ML-DFT (r2SCAN) gives Hf15ThSr16O48 in P-1 an optical permittivity ε_opt of 4.10.

ML-hybrid DFT (HSE06) gives PbNb2S2O12 in Pbcm an optical permittivity ε_opt of 3.61.

ML-hybrid DFT (HSE06) predicts that GaZn2O4 in Pnma has an optical permittivity ε_opt of 3.64.

ML-hybrid DFT (HSE06) predicts that TlInAg4B2Te8 in I-4 has an optical permittivity ε_opt of 10.1.